compound & space group & theory & work function [eV] \\
\hline
orthorhombic Sc$_{3}$Al$_{18}$Ga$_{3}$CoPt (151) & Cmmm & ML-r²SCAN & 4.24 \\
trigonal Hf$_{4}$Au$_{2}$CN (0001) & P$\bar{3}$m1 & ML-r²SCAN & 4.27 \\
tetragonal Zr$_{3}$Ru$_{4}$Bi (101) & P4/mmm & ML-r2SCAN+rVV10 & 3.85 \\
tetragonal PdCu$_{2}$Bi (310) & I4/m & ML-r2SCAN+rVV10 & 4.37 \\